Machine-learned estimates follow: all values approximate what the named method would give, and none is a calculation or measurement. Some random noise has been added.

The surrogate r2SCAN value of the dopant segregation energy for Te occupying one Si site at the interface that Si(110) forms with Zr3Cu4Si2 (relaxed from COD 1539121) (remark: an idealized interface) is -2.48 eV.
We report the surrogate HSE06 incremental binding energy (separate cluster and interstitial minus the combined complex, all neutral) for Si (Fd-3m) containing the S_i defect attached to a single InV defect as 4.5 eV.
The short answer is that the surrogate HSE06 pair binding energy for a single Ru interstitial in the first coordination shell of C occupying one Ge site in Ge (Fd-3m) (remark: all defects neutral) is 1.14 eV.
For the work of separation (relaxed, with the impurity staying on whichever surface gives the lower energy) for Na(110) bonded to bixbyite-type Sc2O3(110) with 8.8 atoms of Cl per square nanometre in between (remark: not checked against measurements), the surrogate r2SCAN value is 0.8 J/m2.
Applied to the Zn-on-Si substitution placed at the Cr3Ge-on-SiGe(001) interface (remark: an idealized interface), surrogate r2SCAN gives the segregation energy (best interface site versus semiconductor bulk, negative values favour pile-up) as -1.3 eV.
For Cu(111) deposited over 11.4 Cl atoms per square nanometre on BaO-ended BaZrO3(001) (cubic perovskite structure) (remark: not checked against measurements), the work of separation after relaxation at the surrogate r2SCAN level of theory is 0.7 J/m².
For the stepwise interstitial binding energy of the vacancy-centred SnV cluster in Si (Fd-3m) with the Mn_i defect attached (remark: all defects neutral), surrogate HSE06 yields about 2.4 eV.
With exchange and correlation described by surrogate HSE06, the defect-pair binding energy for Cr at an interstitial site in the first coordination shell of P at a site normally held by Ti in TiO2 (I41/amd) (remark: all defects neutral) is 0.8 eV.
With the surrogate HSE06 functional, the binding energy (drop in energy from two distant neutral defects to one neutral pair) for the first-neighbour pair formed by one Ge atom in place of a host La atom and a single Ag atom replacing La in rhombohedral LaAlO3 works out to about 2.62 eV.
For FeB-type TiB(210) covered first with 0.39 ML of Al and then with TiN(001) (remark: not checked against measurements), we find the surrogate r2SCAN film-substrate work of separation (including relaxation, with the impurity remaining on the surface where it is more stable) to be 0.91 J/m².
As for Pd(001) bonded to HfO2(111) (baddeleyite structure) with F at an areal density of 12.3 nm^-2 in between (remark: this method failed a lab check: a work of adhesion's change between two substrates), the relaxed separation work (lower of the values for leaving the impurity on the film or on the substrate) with surrogate r2SCAN+rVV10 comes out at 1.59 J/m2.
Within the surrogate HSE06 approximation, the binding energy (neutral pair relative to its separate neutral parts, positive if bound) for the nearest-neighbour configuration of a single Si atom replacing Ge and interstitial Ti in Ge takes the value 0.23 eV.
The total vacancy-dopant binding energy for the S2Al2V complex in germanium (remark: all defects neutral), according to surrogate HSE06, is 5.0 eV.
Surrogate HSE06 puts the defect-pair binding energy for the 1NN complex of substitutional Ni on the Sn site with the Na-on-Sn substitution in rutile SnO2 (remark: all defects neutral) at 0.93 eV.
[surrogate HSE06] The sequential binding energy (energy with which the preformed neutral cluster holds one further neutral interstitial) for the complex formed when an interstitial Na atom joins the Ge4V complex in silicon is about 2.1 eV.
The table lists the surrogate r2SCAN bulk-to-interface transfer energy (dopant energy at the best interface site minus that in the semiconductor) for Ti at an interstitial site located at the Si(001)/Li (bcc) boundary (remark: an idealized interface) as -0.2 eV.
As for the V(110)/Hf-ended orthorhombic perovskite-type SrHfO3(101) stack with C at an areal density of 5.3 nm^-2 between the layers (remark: this method failed a lab check: a work of adhesion's change between two substrates), the relaxed separation energy per unit area with surrogate r2SCAN+rVV10 comes out at about 1.7 J/m².
In this work, the pair binding energy for the Pd_i defect and P on the Si sublattice in adjacent positions in the SiGe, ordered as zinc blende (the real alloy is random) lattice (remark: all defects neutral) at the surrogate HSE06 level is about 0.5 eV.
